According to ML-r2SCAN+rVV10, amorphous Hf77Ba16Al7 oxide (remark: a learned potential made the glass) has an elastic modulus (E) of 115 GPa. According to ML-r2SCAN meta-GGA, a-Co0.37Ge0.32Zr0.31 (remark: a learned potential made the glass; the modulus is about 15% above a fully relaxed glass's) has an elastic modulus (E) of 129 GPa. According to ML-r2SCAN+rVV10, amorphous Se7Sb73S20 (remark: a learned potential made the glass) has an elastic modulus (E) of 27 GPa. At the ML-r2SCAN+rVV10 level, amorphous Ge56Ga19Se25 (remark: a learned potential made the glass) shows an elastic modulus (E) of 68 GPa.